Machine-learning estimates for possibly hypothetical materials (not calculations):

NiO₃Ti (C2/c, #15) was studied in ML-r²SCAN+U (remark: without LO-TO splitting), where its top zone-centre optical mode equals 772 cm⁻¹.

the titanium(0001)/layered boron nitride-structured boron nitride (0001) interface was studied in ML-r²SCAN+rVV10 with HSE06 band edges, where its electron Schottky barrier equals 2.6 eV.

the junction between lead metastannate and LaGa₀.₅In₀.₅O₃, strained to SrTiO₃ (001) was studied in an ML model of a dielectric-dependent hybrid+SOC (remark: this method failed a lab check), where its conduction band offset Ec(LaGa₀.₅In₀.₅O₃) − Ec(PbSnO₃) equals 1.7 eV.

Within ML-r²SCAN+rVV10, amorphous Si70Sc20Sb10 oxide (remark: a learned potential made the glass) is found to have a volumetric mass density of 2.8 g/cm3.

The (110) surface of LaYSc2O6 (Pmn21) (from the bulk band edges) was studied in ML-r2SCAN meta-GGA, where its E_vac − E_VBM equals 5.6 eV.

Ag₃AlCo₂Ti₁₂ (I4mm, #107) was studied in ML-r2SCAN meta-GGA, where its K0 equals 125 GPa.

Within ML-r²SCAN+rVV10, amorphous Zr93Hf4Al3 oxide (remark: a learned potential made the glass) is found to have a Young's modulus of 141 GPa.

Within ML-r²SCAN+rVV10, cubic lithium chloride (100) grown on cubic RbHgF₃(100) (remark: this method failed a lab check) is found to have a separation work of 0.8 J/m2.

Within ML-r2SCAN meta-GGA, the (110) surface plane of CaY₂ (I4/mmm, #139) is found to have an E_vac − EF of 3.0 eV.

Within ML-r2SCAN meta-GGA, AgCF₃O₃S (R-3, #148) is found to have a K0 of 15 GPa.

Be₃In₄O₉ (R32, #155) was studied in ML-r2SCAN meta-GGA, where its K0 equals 174 GPa.

AlF₆KRb (P3m1, #156) was studied in ML-r2SCAN meta-GGA, where its me* equals 14 m0.

Within ML-r2SCAN meta-GGA, AgCl (P6₃mc, #186) is found to have a static relative permittivity of 6.2.

Fe₃GdO₆ (Ia-3, #206) was studied in ML-r2SCAN meta-GGA, where its K0 equals 179 GPa.

Within ML-r2SCAN meta-GGA, Hf₂MgSb₃ (P-3m1, #164) is found to have a bare plasma frequency ωpl of 3.4 eV.

the junction between SiGe (Ge fraction 0.59375) and tin, strained to Si (110) was studied in ML-HSE06+SOC (remark: this method failed a lab check), where its valence band offset Ev(Si₀.₄₀₆₂₅Ge₀.₅₉₃₇₅) − Ev(Sn) equals -0.6 eV.